# Learned estimates of DFT results

ML-r²SCAN predicts that Ba2MgCu3Sn4 (space group Fmm2) has an ωp,max of 4.4 eV.

ML-r²SCAN predicts that YRhCd (space group Cmcm) has a formation energy per atom including spin-orbit coupling of -0.7 eV atom⁻¹.